Learned estimates of DFT results for possibly hypothetical materials:

ML-HSE06 + spin-orbit coupling predicts that the junction between AlSb0.875As0.125 and Ga0.3125In0.6875As, strained to InAs (001) (remark: this method failed a lab check) has a valence band lineup (first layer measured from the second layer) of 0.04 eV.
ML-HSE06 + spin-orbit coupling predicts that the junction between Ga0.1875Al0.8125P and Mg0.125Zn0.875Se, strained to GaAs (001) (remark: this method failed a lab check) has a valence band lineup (first layer measured from the second layer) of 0.28 eV.
ML-HSE06 + spin-orbit coupling gives the junction between ZnSe0.75S0.25 and Al0.375In0.625P, strained to GaAs (110) (remark: this method failed a lab check) a valence band lineup (first layer measured from the second layer) of -0.49 eV.
ML-HSE06 + spin-orbit coupling predicts that the junction between Al0.25In0.75As and Al0.75In0.25As, strained to GaAs0.875P0.125 (001) (remark: this method failed a lab check) has a valence band lineup (first layer measured from the second layer) of 0.44 eV.
ML-HSE06 + spin-orbit coupling predicts that In0.6875Ga0.3125As0.25P0.75/AlAs0.75Sb0.25 on ZnS0.25Te0.75(110) (remark: this method failed a lab check) has a valence band lineup (first layer measured from the second layer) of -0.12 eV.
ML-HSE06 + spin-orbit coupling gives the junction between Al0.3125In0.6875P and In0.375Al0.4375Ga0.1875P, strained to GaAs (001) (remark: this method failed a lab check) a valence band lineup (first layer measured from the second layer) of 0.14 eV.
ML-HSE06 + spin-orbit coupling predicts that the junction between Mg0.375Cd0.625S and Al0.3125Ga0.6875As0.25P0.75, strained to Ge (110) (remark: this method failed a lab check) has a valence band lineup (first layer measured from the second layer) of -1.44 eV.
ML-HSE06 + spin-orbit coupling predicts that the junction between Ga0.125Al0.875Sb and Al0.0625In0.9375As, strained to GaSb (110) (remark: this method failed a lab check) has a valence band lineup (first layer measured from the second layer) of 0.31 eV.
ML-HSE06 + spin-orbit coupling gives the junction between Ge0.84375Si0.15625 and Ge, strained to GaAs (110) (remark: this method failed a lab check) a valence band lineup (first layer measured from the second layer) of -0.11 eV.
ML-HSE06 + spin-orbit coupling gives the junction between Ga0.875Al0.125N and Al0.8125In0.1875N, strained to InN (0001) (remark: this method failed a lab check) a valence band lineup (first layer measured from the second layer) of 0.28 eV.
ML-HSE06 + spin-orbit coupling predicts that the junction between Ga0.4375In0.5625As and Al0.375Ga0.625As0.875P0.125, strained to InP (110) (remark: this method failed a lab check) has a valence band lineup (first layer measured from the second layer) of 0.10 eV.
ML-HSE06 + spin-orbit coupling predicts that the junction between Ge0.5Si0.5 and Ge0.15625Si0.84375, strained to Si (110) (remark: this method failed a lab check) has a valence band lineup (first layer measured from the second layer) of 0.37 eV.
ML-HSE06 + spin-orbit coupling predicts that Si0.96875Ge0.03125/Ge on Si0.5Ge0.5(110) (remark: this method failed a lab check) has a valence band lineup (first layer measured from the second layer) of -0.81 eV.
ML-HSE06 + spin-orbit coupling gives the junction between Ga0.875In0.125As and Al0.875Ga0.125As0.9375P0.0625, strained to In0.25Ga0.75P (001) (remark: this method failed a lab check) a valence band lineup (first layer measured from the second layer) of 0.62 eV.
ML-HSE06 + spin-orbit coupling gives Si/In0.5625Al0.4375As0.5625P0.4375 on GaAs(001) (remark: this method failed a lab check) a valence band lineup (first layer measured from the second layer) of 0.14 eV.
ML-HSE06 + spin-orbit coupling gives Al0.875Ga0.125As/Ge on AlAs(001) (remark: this method failed a lab check) a valence band lineup (first layer measured from the second layer) of -1.15 eV.